At the ML-r²SCAN+rVV10 level, CsPb2Se2Br7 (space group Pbcm) shows an energy of formation including the spin-orbit interaction of -0.9 eV per atom.